BaBe7SiGe7Sb4P12 (space group C2), interstitial Ga | an ML model of the study of a defect (r²SCAN, against HSE06's band edges) (remark: further charges may be stable) | defect formation energy for a midgap Fermi level, minimized over the allowed atomic chemical potentials 2.93 eV
monoclinic Mg3Zn2Cd5Se10 (space group Cm), point defect V(Se), growth conditions most conducive to defect formation | ML-r²SCAN+rVV10 with HSE06 band edges (remark: further charges may be stable) | midgap formation energy 1.52 eV
trigonal CaZnTe2 (space group P-3m1), point defect Al(Ca), growth conditions most conducive to defect formation | ML-r²SCAN+rVV10 with HSE06 band edges (remark: further charges may be stable) | midgap formation energy 0.74 eV
Ag2VO2(AsO4) (space group P-1), interstitial Li, in the growth that favours it most | ML-r²SCAN with HSE06 band edges (remark: further charges may be stable) | midgap formation energy 0.71 eV
tetragonal Ca2SiO4 (space group I4/mmm), point defect Sr(Ca), growth conditions most conducive to defect formation | ML-r²SCAN with HSE06 band edges (remark: further charges may be stable) | midgap formation energy 0.54 eV
monoclinic BaGe2O2N2 (space group C2/c), point defect V(N), growth conditions most conducive to defect formation | ML-r²SCAN with HSE06 band edges (remark: further charges may be stable) | midgap formation energy 1.78 eV
CsOH·3H2O (space group P21/c), interstitial S, in the growth that favours it most | ML-r²SCAN+rVV10 with HSE06 band edges (remark: further charges may be stable) | midgap formation energy 2.02 eV
tetragonal AgZn2AlS4 (space group I-42m), point defect Si(Al), growth conditions most conducive to defect formation | ML-r²SCAN with HSE06 band edges (remark: further charges may be stable) | midgap formation energy 0.42 eV